formula & space group & method & result \\
\hline
hexagonal Cd$_3$V$_2$O$_3$S$_4$ & P6$_3$, no. 173 & ML-r2SCAN & mean linear CTE at room temperature 7.9 ppm/K \\
orthorhombic CrSn$_7$TeIr$_5$ & Cmcm, no. 63 & ML-r2SCAN, quasi-harmonic to first order & r2SCAN-calculated average linear thermal expansivity at room temperature 9.3 ppm/K \\
Ti4GeSi3 & P21/m & ML-r2SCAN & mean linear CTE at room temperature 8.6 ppm/K \\
tetragonal Li$_8$Te$_3$S & I4/mmm, no. 139 & ML-r2SCAN+rVV10, quasi-harmonic to first order & r2SCAN-calculated average linear thermal expansivity at room temperature 25.8 ppm/K \\